Estimates, from a fitted model

# ML-estimated static dielectric constant ε(0); ML-estimated dielectric constant ε_∞; ML-estimated energy gap [eV]; ML-estimated bulk modulus B [GPa]; ML-estimated room-temperature thermal conductivity [W/mK]
La2B6Na6O15 = 9.4 2.65 5.44 71 1.7
B2Al4NiO10 = 8.5 3.06 4.71 230 7.8
B8ClO18Pb2Sc3 = 16.3 3.58 4.21 110 2.7
Pt0.98Cr0.02F4 = 4.62 3.13 2.10 32 2.7
LaNbZn2O6 = 27.2 4.55 3.51 140 1.8
BaAsI4Cl = 11.0 4.97 2.36 13 0.38
La0.4Nd0.6AlO3 = 23.2 4.27 5.84 190 5.5
LiBiPdO3 = 22.1 6.4 1.09 69 2.5
Na3Li7Mo3Se2O20 = 7.2 2.92 3.98 47 1.8
H5RhO4 [No. 61] = 6.9 3.88 3.08 61 5.1
Na2CsB6IO10 = 6.0 2.49 5.54 48 2.0
Rb3Cd8Ni3O2F21 = 8.5 2.37 4.78 78 1.6
Sr2ErSbS6 [No. 225] = 22.4 6.5 1.71 56 0.8
Ba4Ti3O10 = 51 4.71 3.43 110 1.7
NaCdNb3O9 = 37.2 4.93 3.48 140 1.5
Pr2MgMnO6 = 20.5 4.81 2.31 160 2.9
Lu2CBr2 [No. 164] = 13.8 6.5 1.12 42 3.5
Pr2AlBO6 = 18.0 3.97 5.59 170 3.6
SrAs4O11 = 10.2 3.13 4.25 73 2.7
AlSe = 8.4 6.3 2.32 30 14
Er0.98Ca0.02MnO3 = 17.3 5.2 1.33 180 3.0
K0.25Cs0.75Ag2AsO4 = 9.1 3.43 2.55 54 0.79
SiWO4 = 10.1 4.52 1.65 170 9